Within ML-r2SCAN+U, NaSbO3 (Fd-3m) is found to have a modulus of elasticity in shear of 82 GPa. PdO2F3 (C2/m) was studied in ML-r2SCAN+rVV10, where its ΔEf equals -0.93 eV per atom. Within ML-r2SCAN+rVV10, Cs4WF10 (I4) is found to have a modulus of elasticity in shear of 8.2 GPa. amorphous silicon sodium boron oxide (Na/(Si+Na+B) = 0.34, B/(Si+Na+B) = 0.28) was studied in ML-r2SCAN+rVV10 (remark: a learned potential made the glass), where its elastic modulus equals 41.9 GPa. rubidium tellurite (C2/m) was studied in ML-PBE0, where its estimated band gap Eg equals 5.62 eV. A neutral N vacancy in Hf5BN3 (R3m) (N-rich) was studied in ML-r2SCAN meta-GGA, where its formation energy E_f equals 3.78 eV. Within ML-r2SCAN+rVV10, amorphous Si73La27 oxide (remark: a learned potential made the glass) is found to have an elastic modulus of 68 GPa. a Na3PtAg2Sn3(001) slab (Pnma) was studied in ML-r2SCAN meta-GGA, where its workfunction equals 3.29 eV. Within ML-r2SCAN with HSE06 band edges, an iodine-for-selenium substitution (I_Se) in BaNi3Se4 (C2/m) (remark: further charges may be stable) is found to have a (0/1+) charge transition level above the VBM of 0.95 eV. GeBi2Te4 (2L) was studied in ML-r2SCAN+rVV10 (remark: this method failed a lab check), where its ideal work of separation equals 0.314 J/m². the cubic strontium oxide (100)/orthorhombic dicalcium stannide (100) interface was studied in ML-r2SCAN+rVV10 (remark: this method failed a lab check), where its work of separation W_sep equals 0.80 J/m². Within ML-r2SCAN with hybrid band edges, amorphous Nd2Sr2O5 on InAs (remark: a learned potential made the glass; this method failed a lab check; 4f levels left out) is found to have a conduction band offset (CBO, Nd2Sr2O5 relative to InAs) of 2.75 eV. The (110) surface of TaNbCo2 (Fm-3m) was studied in ML-r2SCAN meta-GGA, where its surface energy γ equals 2.53 J/m². LiLaMnAl2 (P2_1/m) was studied in ML-GGA-PBEsol, where its room-temperature resistivity equals 134 micro-ohm cm. Within ML-r2SCAN meta-GGA, a Pd13Si2(11-20) slab (P3m1) is found to have a workfunction of 4.83 eV. a TiTaNiN(001) slab (P4/nmm) was studied in ML-r2SCAN meta-GGA, where its workfunction equals 3.40 eV.